Machine-learning estimates, not calculations

Formula; Method; Remark; Result
film of cubic TiN (100) on C15 ZrW2 (100); surrogate r²SCAN+rVV10; -; work of interfacial separation 2.68 J m⁻²
film of cubic RuAl (110) on C15 NdMg2 (100); surrogate r²SCAN+rVV10; -; work of interfacial separation 3 J m⁻²
film of orthorhombic ZrTe5 (021) on orthorhombic Ag3Sn (100); surrogate r²SCAN+rVV10; -; work of interfacial separation 0.65 J m⁻²
film of cubic ZnSe (111)A on hexagonal SrAgP (10-10); surrogate r²SCAN+rVV10; -; work of interfacial separation 0.66 J m⁻²
C2/m Nb2Se(001) on P-1 CaGe2O5(010); surrogate r²SCAN+rVV10; this method failed a lab check: work of separation; work of interfacial separation 0.68 J m⁻²
film of tetragonal Ba2HfS4 (110) on triclinic Bi4O7 (010); surrogate r²SCAN+rVV10; -; work of interfacial separation 0.28 J m⁻²
film of cubic MgPd (111) on hexagonal ZnS (0001)A [4H polytype]; surrogate r²SCAN+rVV10; this method failed a lab check: work of separation; work of interfacial separation 1.59 J m⁻²
Pt(001) on Y2Si2O7(111) (thortveitite structure); surrogate r²SCAN+rVV10; this method failed a lab check: a work of adhesion's change between two substrates; work of separation (WoS) 1.04 J m⁻²
film of tetragonal Nb5Te4 (110) on monoclinic Pt3Si (11-1); surrogate r²SCAN+rVV10; -; work of interfacial separation 1.66 J m⁻²
Ni (111) deposited on HfSi (111) (FeB structure); surrogate r²SCAN+rVV10; this method has passed no lab check, and failed one on pairs that react; work of separation (WoS) 3.91 J m⁻²
film of cubic ScPt (110) on orthorhombic Co2Si (101); surrogate r²SCAN+rVV10; -; work of interfacial separation 3.63 J m⁻²
film of bcc Nb (110) on cubic LaS (100); surrogate r²SCAN+rVV10; -; work of interfacial separation 1.86 J m⁻²
film of cubic RbF (100) on rhombohedral NaErS2 (0001); surrogate r²SCAN+rVV10; -; work of interfacial separation 0.51 J m⁻²
film of 1T-PtTe2 (0001) on rhombohedral Pt3Te4 (0001); surrogate r²SCAN+rVV10; -; work of interfacial separation 0.6 J m⁻²
film of orthorhombic Cr3C2 (001) on cubic ZnSe (100); surrogate r²SCAN+rVV10; this method failed a lab check: work of separation; work of interfacial separation 2.27 J m⁻²
film of fcc Au (111) on orthorhombic TiGe2 (001); surrogate r²SCAN+rVV10; -; work of interfacial separation 2.26 J m⁻²
film of δ-Ni2Si (101) on fcc Ni (111); surrogate r²SCAN+rVV10; -; work of interfacial separation 4.36 J m⁻²
film of rhombohedral Pt3Te4 (0001) on fcc Cu (110); surrogate r²SCAN+rVV10; -; work of interfacial separation 1.59 J m⁻²
Pb (111) deposited on N-terminated TaN (11−21) (ε-TaN structure); surrogate r²SCAN+rVV10; this method has passed no lab check, and failed one on pairs that react; work of separation (WoS) 1.27 J m⁻²
Pm-3m MgAg(100) on Pmn21 Te2SO7(110); surrogate r²SCAN+rVV10; this method failed a lab check: work of separation; work of interfacial separation 1.71 J m⁻²
film of orthorhombic CaTiO3 (001) on palmierite-type Sr3V2O8 (01-12); surrogate r²SCAN+rVV10; -; work of interfacial separation 1.35 J m⁻²
film of cubic TiW (100) [bcc (100)] on orthorhombic HfSi (210); surrogate r²SCAN+rVV10; -; work of interfacial separation 3.34 J m⁻²
film of tetragonal TaMoN (001) on hexagonal SrPd5 (10-10); surrogate r²SCAN+rVV10; -; work of interfacial separation 2.42 J m⁻²
film of hexagonal TiSe (10-10) on tetragonal CaO2 (001); surrogate r²SCAN+rVV10; this method failed a lab check: work of separation; work of interfacial separation 0.41 J m⁻²